Estimated by a model fitted to DFT

Formula & Space group & Case & Theory & Result \\
\hline
theta-Al2O3 & C2/m & one La atom in place of a host Al atom and I occupying one O site on neighbouring sites & ML-predicted HSE06 & binding energy of the pair in charge state +3 0.76 eV \\
InGaZnO4 & P2/m & Nb atom occupying a Ga site paired with Zr in place of one In atom, an ordered alloy & estimated HSE06 & neutral complex dissociation energy -0.35 eV \\